Estimates from a network trained on simulations for possibly hypothetical materials (not simulated directly).

ML-r2SCAN+rVV10 predicts that Ta-terminated TaN(0001) (tungsten carbide type) with an Al$_{3}$Sc(111) overlayer (remark: this method failed a lab check) has a W$_{sep}$ of 4.27 J/m². ML-r2SCAN+U predicts that WPb$_{9}$O$_{25}$ (#107) has a Drude plasma energy ħΩ_p of 0.75 eV. ML-r2SCAN+rVV10 predicts that the ZrMn$_{3}$S$_{5}$ (101) surface (#13) (from the bulk band edges) has a valence band maximum below the vacuum level of 5.36 eV. ML-r2SCAN+rVV10 gives AlHg$_{2}$KTe$_{4}$ (#20) (remark: without LO-TO splitting) a maximum zone-center phonon frequency (no LO-TO splitting) of 335 cm⁻¹. ML-HSE predicts that Ac6Y2In4Te7 (Fm-3m) has an estimated band gap of 0.00 eV. ML-r2SCAN+rVV10 predicts that amorphous (P$_{2}$O$_{5}$)$_{0.711}$(SrO)$_{0.246}$(Al$_{2}$O$_{3}$)$_{0.044}$ (remark: a learned potential made the glass) has a density (d) of 2.78 g/cm³. ML-r²SCAN gives Al$_{4}$InNi (#141) a Drude plasma energy ħΩ_p of 5.98 eV. ML-r²SCAN gives the (131) surface of Ca2VN3 (C2/m) a surface energy γ of 0.80 J/m². ML-r2SCAN+U+rVV10 gives the (010) surface of PrEuTiO4 (P21) (remark: 4f levels left out) a valence band maximum below the vacuum level of 2.56 eV. ML-HSE predicts that Sr4As2O (I4/mmm) has a high-frequency relative permittivity of 6.53. ML-r²SCAN predicts that Mg$_{2}$GeO$_{4}$ (#91) has an ε(0) of 8.2. ML-r2SCAN with hybrid band edges gives amorphous Hf$_{x}$Sn$_{1-x}$O$_{2}$ (x = 0.7)/GaN (remark: a learned potential made the glass; this method failed a lab check) an E$_{c}$(Hf$_{0.7}$Sn$_{0.3}$O$_{2}$) - E$_{c}$(GaN) of 0.61 eV. ML-r²SCAN gives the MnNb$_{2}$ (110) surface (#139) an electron work function of 4.38 eV. ML-r²SCAN predicts that Al$_{3}$Mg$_{2}$Y$_{3}$Ge$_{8}$ (#187) has a shear modulus of 34.5 GPa. ML-r2SCAN with HSE06 band edges predicts that Si(110) with a Ta$_{3}$Sn overlayer (remark: this method failed a lab check) has a Schottky barrier to the conduction band of 0.38 eV. ML-r2SCAN+rVV10 predicts that amorphous Y32Au31P25Si12 oxide (remark: a learned potential made the glass) has an energy of formation of -2.71 eV per atom. ML-r²SCAN gives the Sn$_{2}$FeVYGe$_{3}$ (101) surface (#6) a surface energy γ of 0.95 J/m². ML-GGA-PBEsol predicts that Ti$_{6}$FeN$_{4}$ (#63) has a formation energy per atom of -1.55 eV per atom. ML-r2SCAN+rVV10 gives Cu3AlGa2 (R-3m) a formation energy per atom of -0.12 eV per atom. ML-r²SCAN predicts that the MoCd$_{3}$N$_{4}$ (001) surface (#15) (from the bulk band edges) has a valence band maximum below the vacuum level of 5.14 eV. ML-r²SCAN gives ThMgN$_{2}$ (#33) a mean linear CTE at 300 K of 6.1 ppm/°C. ML-r²SCAN gives the neutral v$_{N}$ defect in Ir$_{8}$O$_{3}$N (#12) (N-rich conditions) a formation energy of 0.69 eV. ML-r2SCAN+rVV10 predicts that a film of PtSn(10-11) [P6$_{3}$/mmc] on CuAlTe$_{2}$(110) [I-42d], lattice match 2 (remark: this method failed a lab check) has a W$_{sep}$ of 1.30 J/m². ML-r2SCAN+rVV10 predicts that CrB-structured YSi(010) with a Cr(110) overlayer (remark: this method failed a lab check) has a W$_{sep}$ of 2.54 J/m².